Calculated results with some random noise added

Hf0.5Zr0.5O2 in hafnia's polar orthorhombic form, with Hf and Zr in alternate (001) planes, La_Zr-Ti_Hf pair by approximate HSE06 => energy lowering upon pairing, La_Zr(-1) + Ti_Hf(-1) → La_Zr–Ti_Hf(-2) -0.03 eV
silicon, one Zn atom in place of a host Si atom immediately neighbouring the Li interstitial by approximate HSE06 => complex binding energy with E_F at the valence band's top 0.1 eV
alpha-SnO, Na substituting for Sn next to a missing O atom by approximate HSE06 => binding energy (positive if they attract) (Fermi level at mid-gap) 0.82 eV
zinc-blende ZnTe, P on Te's site next to interstitial H by approximate HSE06 => binding energy (positive if they attract) (Fermi level at the valence band's top) 1.53 eV
wurtzite AlN, Ga on Al's site next to interstitial H by approximate HSE06 => reaction energy gain for Ga_Al(0) + H_i(-1) → Ga_Al–H_i(-1) 0.5 eV
alpha-quartz SiO2, C occupying one Si site paired with one As atom in place of a host Si atom at nearest-neighbour distance by approximate HSE06 => complex binding energy with E_F at the valence band's top -0.14 eV
zinc-blende ZnS in F-43m, V_S-V_S pair by approximate HSE06 => binding energy (positive if they attract) (v_S(0) + v_S(+2) → v_S–v_S(+2)) 0.23 eV
m-HfO2, complex of a S_O substitution and a N_i interstitial by approximate HSE06 (remark: S_O–N_i(-1) can rearrange into a lower defect; S_O–N_i can rearrange into a lower defect; N_i can rearrange into a lower defect; a level of S_O–N_i may be missing) => binding energy for S_O(0) + N_i(-1) → S_O–N_i(-1) 0.1 eV
alpha-Al2O3, complex of substitutional La on the Al sublattice and Zr at an Al site by approximate HSE06 (remark: some electrons of La_Al–Zr_Al(-2) may be the host's own) => pair binding energy at total charge -2 0.89 eV
C in Fd-3m, nearest-neighbor pair of Be on the C site and As replacing a C atom by approximate HSE06 => reaction energy gain for As_C(+1) + Be_C(-1) → As_C–Be_C(0) 2.17 eV
4H-SiC, Si replacing a C atom paired with Si substituting for C by approximate HSE06 => binding energy in the neutral charge state 0.22 eV
SiGe, ordered as zinc blende (the real alloy is random), vacancy of Ge next to interstitial H by approximate HSE06 (remark: v_Ge–H_i(-2) can rearrange into a lower defect; v_Ge(-1) can rearrange into a lower defect) => association energy for v_Ge(-1) + H_i(-1) → v_Ge–H_i(-2) 2.04 eV
CaF2 in Fm-3m, complex of O in place of one F atom and a Ca vacancy by approximate HSE06 (remark: O_F–v_Ca can rearrange into a lower defect) => binding energy with the Fermi level at mid-gap -0.31 eV
C-type Y2O3, first-neighbour pair formed by H at an interstitial site and Ca on the Y sublattice by approximate HSE06 => binding energy evaluated at mid-gap 0.46 eV
wurtzite BeO, H interstitial beside a V_Be vacancy by approximate HSE06 => energy released by the reaction v_Be(-2) + H_i(+1) → v_Be–H_i(-1) 3.89 eV
2H-WSe2, vacancy left by a missing W atom with a single Ta atom replacing W as its nearest neighbour by approximate HSE06 => charge-neutral pair binding energy 0.91 eV